Estimated by a model fitted to DFT

| Compound | Case | Method | Result |
|---|---|---|---|
| θ-Al2O3 | La_Al-C_i complex | surrogate HSE06 | association energy for La_Al(0) + C_i(-1) → La_Al–C_i(-1) 0.52 eV |
| monoclinic ZrO2 | substitutional F on the O site with substitutional S on the O site as its nearest neighbour | ML-estimated HSE06 | E_B (neutral) 0.32 eV |
| α-quartz SiO2 | zinc in place of one silicon atom beside nitrogen at an oxygen site | ML-predicted HSE06 | binding energy of the pair in charge state -2 0.02 eV |
| wurtzite GaN | 1NN complex of one Be atom in place of a host Ga atom with the N_i defect | surrogate HSE06 | binding energy (positive if they attract) (Be_Ga(-1) + N_i(0) → Be_Ga–N_i(-1)) 0.94 eV |